Rough figures, taken from calculations and perturbed at random

Compound & Space group & Case & Theory & Binding energy E_b for E_F at the CBM (energy cost of separating the pair) [eV] \\
\hline
monoclinic HfO2 & P21/c & Ca on Hf's site next to Zr on Hf's site & approximate HSE06 hybrid DFT & 0.07 \\